Estimates for ideal, clean interfaces

HfMo2 (111)/NbRu (101) junction
functional: ML-estimated r²SCAN+rVV10
work of separation (WoS): 5.1 J/m^2

cubic La (111)/Al (100) junction
functional: ML-estimated r²SCAN+rVV10
work of separation (WoS): 2.3 J/m^2

LuMg (100)/YSe (100) junction
functional: ML-estimated r²SCAN+rVV10
work of separation (WoS): 1.4 J/m^2

NaI (100)/BAsO4 (100) junction
functional: ML-estimated r²SCAN+rVV10
work of separation (WoS): 0.2 J/m^2

PrPt2 (111)/cubic ZnS (110) junction
functional: ML-estimated r²SCAN+rVV10
remark: this method failed a lab check: work of separation
work of separation (WoS): 1.7 J/m^2

Ti2C (100)/TiW (100) [bcc (100)] junction
functional: ML-estimated r²SCAN+rVV10
work of separation (WoS): 4.9 J/m^2

Er (10-10)/V6Si5 (011) junction
functional: ML-estimated r²SCAN+rVV10
work of separation (WoS): 3.2 J/m^2

KDyS2 (10-11)/CaZn2As2 (0001) junction
functional: ML-estimated r²SCAN+rVV10
work of separation (WoS): 0.5 J/m^2

Pm-3m YPd3(111) on P-6m2 MoC(11-20)
functional: ML-estimated r²SCAN+rVV10
work of separation (WoS): 3.8 J/m^2